{"formula": "V2O5(001) deposited on CdZnTe2(100) [zincblende (110)]", "xc": "ML-r2SCAN+rVV10", "remark": "this method failed a lab check", "interfacial work of separation [J m⁻²]": 0.3}
{"formula": "LaPb3(110)/CsAu(110) stack", "xc": "ML-r2SCAN+rVV10 with HSE06 band edges", "remark": "this method failed a lab check", "Schottky barrier Φn [eV]": -0.1}